Estimated by a model fitted to DFT

At the ML-predicted HSE06 hybrid DFT level, the F_O–Te_O center in monoclinic zirconium dioxide shows a pairing energy ((F_O–Te_O)⁵⁺ formed from F_O⁺ + Te_O⁴⁺, positive means attraction) of -0.26 eV. According to ML-estimated HSE06 hybrid DFT, the As_Ga–C_O center in β-gallium(III) oxide (C2/m) (remark: shallow levels aren't counted) has a (6+/4+) transition level above the valence band of 1.53 eV. At the estimated HSE06 hybrid DFT level, the Al_Ga–V_Ga center in cubic gallium(III) arsenide shows a pairing energy (E_F at the VBM, positive means attraction) of 0.03 eV. At the ML-HSE06 hybrid DFT level, the C_P–F_P center in zincblende indium(III) phosphide (F4̄3m) (remark: shallow levels aren't counted) shows an acceptor ionization energy (0/-) of 1.22 eV.